This document contains no calculations or measurements, only machine-learned estimates of what each named method would give. Some random noise has been added.

With ML-estimated r²SCAN+rVV10, the work of separation (relaxed, with the impurity staying on whichever surface gives the lower energy) for the interface between W(110) and Sr-terminated SrVO3(001) (cubic perovskite structure) containing 8.0e14 atoms/cm² of fluorine (remark: this method has passed no lab check, and failed one on pairs that react) is 1.29 J/m².
The E_bind (isolated defects minus complex) for neutral defects that ML-estimated HSE assigns to the oxygen-vacancy pair (OGe–VSi) in zinc-blende Si0.5Ge0.5 (F-43m, ordered mixed crystal) is about 1.9 eV.
For the carbon interstitial at the plane of contact between PtIn2 and Si(001) (remark: an idealized interface), the segregation energy (final minus initial energy as the dopant leaves the semiconductor interior for the best interface site) expected from ML-estimated r²SCAN is -1.80 eV.
Entry for the Sr(111)/Al-terminated V2AlC(0001) (211 MAX structure) junction incorporating boron at a dose of 3.5e14 cm^-2 (remark: this method has passed no lab check, and failed one on pairs that react): ML-estimated r²SCAN+rVV10 work of separation = about 1.7 J/m².
Next is a hydrogen dopant on a silicon site adjacent to a tin dopant on a silicon site in zinc-blende SiGe (ordered mixed crystal), where ML-estimated HSE puts the E$_{bind}$ for neutral defects (energy released on pairing) at 0.6 eV.
The ML-estimated r²SCAN dopant segregation energy (positive if the dopant prefers the semiconductor interior to every interface site) for an interface between Cr3Si and SiGe(110) containing niobium at an interstitial site (remark: an idealized interface) is -2.9 eV.
Here the bulk-to-interface transfer energy (dopant energy at the best interface site minus that in the semiconductor) for carbon occupying one Si site at the interface that Si(110) forms with Ti (remark: an idealized interface) is given by ML-estimated r²SCAN as -3.23 eV.
Modelling the tantalum interstitial placed at the HfSi2-on-SiGe(001) interface (remark: an idealized interface) with ML-estimated r²SCAN, one finds that the segregation energy (minimum dopant energy over interface sites minus its energy within the semiconductor) is about -2.4 eV.
The ML-estimated HSE prediction for the binding energy (positive if they attract) (between neutral defects) of Fe on In's site next to Sn on In's site in bixbyite In2O3 (Ia-3) is 0.35 eV.
The ML-estimated r²SCAN+rVV10 relaxed adhesion energy (work per area to split the interface, minimized over which surface keeps the impurity) for the Au(111)/KCl(001) (rock salt structure) junction incorporating an amount of titanium equivalent to 0.19 ML (remark: this method failed a lab check: a work of adhesion's change between two substrates) is 0.45 J/m².
Our ML-estimated r²SCAN+rVV10 estimate of the relaxed separation energy per unit area for Mg(0001)/TiB(101) (FeB structure) with an amount of chromium equivalent to 1/2 ML between film and substrate (remark: this method has passed no lab check, and failed one on pairs that react) is 2.4 J/m².
For the C2V cluster in Si after capturing an interstitial oxygen atom (remark: all defects neutral), ML-estimated HSE gives the incremental interstitial binding energy as 2.26 eV.
Note that the ML-estimated r²SCAN segregation energy per dopant atom for one tin atom in place of a host Si atom placed at the LaGe-on-Si(001) interface (remark: an idealized interface) is about -0.98 eV.
In the case of a layer of Cd(0001) on a substrate of B-terminated HfB2(0001) (aluminium diboride structure) with hydrogen at a dose of 3.9e14 cm^-2 sandwiched between them (remark: not checked against measurements), the work of adhesion (energy per area to part the interface into relaxed surfaces, leaving the impurity where the energy is lower) from ML-estimated r²SCAN is about 1.00 J/m².
ML-estimated HSE binding energy (positive if they attract) (between neutral defects) for P_{Zn}–As_{O} in wurtzite ZnO: 2.43 eV.
If ML-estimated HSE is used for an interstitial aluminum atom held at a cluster of two In substituted next to a vacancy in germanium (Ge), the resulting trap binding energy (last interstitial only, all species neutral, positive if trapped) is 3.4 eV.
The ML-estimated r²SCAN+rVV10 functional places the relaxed work of separation (cost per unit area of detaching the film, with the impurity on the more favourable face) for In(101) on HfN(001) (rock salt structure) with boron impurities at 1.2e15 cm⁻² between them (remark: this method has passed no lab check, and failed one on pairs that react) at 2.3 J/m².
